Surrogate-model predictions for real and hypothetical materials.

Crystal & Symmetry & Theory & Bulk modulus [GPa] \\
\hline
Zr$_{6}$RuIr$_{5}$ & Pmn2$_{1}$ & ML-DFT (r2SCAN) & 197 \\
Hf$_{2}$Au$_{4}$Si$_{2}$C$_{7}$ & P4/mmm & ML-DFT (r2SCAN) & 191 \\